Formula  Symmetry  System  Theory  Remark  Result
a-Se75Te16In9  -  -  ML-r²SCAN+rVV10  a learned potential made the glass  Young's modulus of elasticity 16.8 GPa
CsTlCoCl4  P21/m  -  ML-r²SCAN+U+rVV10  -  predicted bandgap energy 3.37 eV
Ti3Al25 (0001)  No. 166  -  ML-r2SCAN meta-GGA  -  workfunction 4.15 eV
HfTaP6  No. 62  -  ML-r2SCAN meta-GGA  -  shear modulus μ 81 GPa
Fr5ReO6  C2/m  at 300 K  ML-r2SCAN meta-GGA  -  isotopically pure κ_ph 0.74 W/mK
Mg16Al7Si2Ge14BP40  No. 82  300 K  ML-r²SCAN+rVV10  -  isotopically pure κ_ph 18.7 W/mK
Al0.5625Ga0.4375N/Cd0.1875Zn0.8125O on In0.25Ga0.75N(0001)  -  -  ML-HSE06 with spin–orbit coupling  this method failed a lab check  valence-band edge of Al0.5625Ga0.4375N above that of Cd0.1875Zn0.8125O -0.26 eV
Fe80B14W6 metallic glass  -  -  ML-r2SCAN meta-GGA  a learned potential made the glass  ρ 8.47 g/cm³
yttrium scandate  No. 185  -  ML-r2SCAN meta-GGA  -  ion-clamped dielectric constant 3.98
YGeNbO6  P21/c  (100) surface, from the bulk band edges  ML-r2SCAN meta-GGA  -  VBM depth below vacuum 7.88 eV
Au3Cu on top of GaN (10-10)  -  -  ML-r²SCAN with HSE06 band edges  this method failed a lab check  electron Schottky barrier 1.38 eV
a-TiO2-PbO-ZrO2 (molar ratio 39:35:26)  -  -  ML-r²SCAN+rVV10  a learned potential made the glass  ΔE_f -2.89 eV per atom
SrScSiBO6 (100)  No. 14  -  ML-r2SCAN meta-GGA  -  VBM depth below vacuum 6.34 eV
SiC  F-43m  Al on Si's site  an ML model of the study of a defect (r²SCAN, against HSE06's band edges)  further charges may be stable  E_form (mid-gap Fermi level, growth conditions favoring the defect) 1.11 eV
SnY5  Pnma  -  ML-r2SCAN meta-GGA  -  predicted bandgap energy 0.00 eV
La3Be2P4N11  No. 100  -  ML-r2SCAN meta-GGA  -  hole mass 1.37 m0